According to ML-hybrid DFT (HSE06), lead at the bismuth position (Pb(Bi)) in BiSbO4 (space group C2/c) (remark: further charges may be stable) has a donor level (+/0) above E_v of 0.8 eV.
At the ML-r²SCAN+rVV10 with HSE06 band edges level, antisite tellurium on the gallium sublattice (Te(Ga)) in GaSrTeBr3 (space group P-1) (remark: further charges may be stable) shows a donor level (+/0) above E_v of 1.2 eV.
At the ML-DD-RSH-CAM level, an interstitial hydrogen atom (H(i)) in MoW2Se6 (space group P-6m2) (remark: further charges may be stable) shows a donor level (+/0) above E_v of 1.1 eV.
At the ML-hybrid DFT (HSE06) level, magnesium at the copper position (Mg(Cu)) in CuSr2O2Br (space group R-3m) (remark: further charges may be stable) shows a donor level (+/0) above E_v of 3.0 eV.
At the ML-hybrid DFT (HSE06) level, Co on Ba's site in BaBe2As2 (space group I4/mcm) (remark: further charges may be stable) shows a donor level (+/0) above E_v of 0.0 eV.
According to ML-r²SCAN with HSE06 band edges, N on O's site in TiSnO4 (space group I41md) (remark: further charges may be stable) has a donor level (+/0) above E_v of 0.5 eV.
At the ML-r²SCAN with HSE06 band edges level, silicon at the rhodium position (Si(Rh)) in Rh6Ba2O11 (space group Pnnm) (remark: further charges may be stable) shows a donor level (+/0) above E_v of 2.1 eV.
According to ML-r²SCAN+rVV10 with HSE06 band edges, P on S's site in HfS3 (space group Cmcm) (remark: further charges may be stable) has a donor level (+/0) above E_v of 0.7 eV.
According to ML-r²SCAN with HSE06 band edges, magnesium at the potassium position (Mg(K)) in K2SiSe3 (space group Cc) (remark: further charges may be stable) has a donor level (+/0) above E_v of 2.3 eV.
According to ML-hybrid DFT (HSE06), an interstitial hydrogen atom (H(i)) in 1:2 ordered perovskite Nb2MgBa3O9 (remark: further charges may be stable) has a donor level (+/0) above E_v of 3.9 eV.
At the ML-r²SCAN with HSE06 band edges level, vanadium at the aluminum position in AlAs (space group F-43m) (remark: further charges may be stable) shows a donor level (+/0) above E_v of 0.2 eV.
At the ML-hybrid DFT (HSE06) level, Cl vacancy in ZnInSnCl5 (space group C2/c) (remark: further charges may be stable) shows a donor level (+/0) above E_v of 2.3 eV.